Estimated by a model fitted to DFT

Formula & Functional & Remark & Result \\
\hline
Pm-3m Ti3AlN(110) on Pm-3m NdZn(110) & ML-estimated r2SCAN+rVV10 & - & ideal work of separation (W$_{sep}$) 2.95 J m-2 \\
BiO$_2$(111)/SiO$_2$(110) (I$\bar{4}$2d) junction & ML-estimated r2SCAN+rVV10 & - & ideal work of separation (W$_{sep}$) 2.17 J m-2 \\
Ru(0001)/CaBr$_2$(110) junction & ML-estimated r2SCAN+rVV10 & this method failed a lab check: work of separation & ideal work of separation (W$_{sep}$) 0.58 J m-2 \\
LuRh$_2$(111)/t-HfO$_2$(100) junction & ML-estimated r2SCAN+rVV10 & this method failed a lab check: work of separation & ideal work of separation (W$_{sep}$) 2.13 J m-2 \\
Re(0001) coating on Ti-ended Ti$_3$SiC$_2$(0001) & ML-estimated r2SCAN+rVV10 & this method has passed no lab check, and failed one on pairs that react & separation work 5.22 J m-2 \\
Cmcm ZrSi(010) on F-43m BeSe(100) & ML-estimated r2SCAN+rVV10 & this method failed a lab check: work of separation & ideal work of separation (W$_{sep}$) 1.52 J m-2 \\
Ibam V6Si5(110) on P42/mnm TaO2(100) & ML-estimated r2SCAN+rVV10 & - & ideal work of separation (W$_{sep}$) 2.12 J m-2 \\
SrMg(111)/rhombohedral LaAlO$_3$(0001) junction & ML-estimated r2SCAN+rVV10 & this method failed a lab check: work of separation & ideal work of separation (W$_{sep}$) 1.02 J m-2 \\
Y$_2$BiO$_2$(101)/ZrB$_{12}$(100) junction & ML-estimated r2SCAN+rVV10 & - & ideal work of separation (W$_{sep}$) 1.66 J m-2 \\
TiGe$_2$(001)/Ni$_3$Ge(110) junction & ML-estimated r2SCAN+rVV10 & - & ideal work of separation (W$_{sep}$) 4.3 J m-2 \\
Fm-3m YSe(100) on F-43m InP(110) & ML-estimated r2SCAN+rVV10 & this method failed a lab check: work of separation & ideal work of separation (W$_{sep}$) 1.07 J m-2 \\
NiSi$_2$(110)/LiNbO$_3$(11$\bar{2}$0) junction & ML-estimated r2SCAN+rVV10 & this method failed a lab check: work of separation & ideal work of separation (W$_{sep}$) 1.18 J m-2 \\
I41/amd ThCl4(101) on Fm-3m KCl(100) & ML-estimated r2SCAN+rVV10 & - & ideal work of separation (W$_{sep}$) 0.21 J m-2 \\
HfC(100)/Ta(110) junction & ML-estimated r2SCAN+rVV10 & - & ideal work of separation (W$_{sep}$) 3.65 J m-2 \\
YIr$_2$(110)/Pt(111) junction & ML-estimated r2SCAN+rVV10 & - & ideal work of separation (W$_{sep}$) 4.39 J m-2 \\
CuSe$_2$(010)/TiAl(001) junction & ML-estimated r2SCAN+rVV10 & - & ideal work of separation (W$_{sep}$) 4.28 J m-2 \\
V(110) coating on KBr(110) & ML-estimated r2SCAN+rVV10 & this method failed a lab check: a work of adhesion's change between two substrates & separation work 0.56 J m-2 \\
Pm-3m ScPt3(100) on Im-3m Cr(100) & ML-estimated r2SCAN+rVV10 & - & ideal work of separation (W$_{sep}$) 4.49 J m-2 \\
V$_3$Ge(100)/Zr$_2$Si(001) junction & ML-estimated r2SCAN+rVV10 & - & ideal work of separation (W$_{sep}$) 4.15 J m-2 \\
C2/m TaSb2(20-1) on Fd-3m Ge(100) & ML-estimated r2SCAN+rVV10 & this method failed a lab check: work of separation & ideal work of separation (W$_{sep}$) 1.17 J m-2 \\
Ni$_3$Si(111)/Ba$_2$CaWO$_6$(001) junction & ML-estimated r2SCAN+rVV10 & this method failed a lab check: work of separation & ideal work of separation (W$_{sep}$) 1.39 J m-2 \\
I4/mcm CoSn2(100) on P6/mmm AlB2(0001) & ML-estimated r2SCAN+rVV10 & - & ideal work of separation (W$_{sep}$) 1.43 J m-2 \\
P63/mmc C(0001) on P212121 GeF2(011) & ML-estimated r2SCAN+rVV10 & this method failed a lab check: work of separation & ideal work of separation (W$_{sep}$) 0.21 J m-2 \\
CuPd(110) on Na2O(110) (antifluorite structure) & ML-estimated r2SCAN+rVV10 & this method failed a lab check: a work of adhesion's change between two substrates & separation work 1.36 J m-2 \\